Neural-network predictions for materials that may not exist (not calculations).

When 1L gallium telluride/rhodium(111) is calculated with ML-r2SCAN+rVV10 with HSE06 band edges (remark: this method failed a lab check), the electron barrier is 0.9 eV.

When ruthenium aluminide (110) on top of niobium pentoxide (111) is calculated with ML-r2SCAN+rVV10 (remark: this method failed a lab check), the work of separation is 1.4 J/m².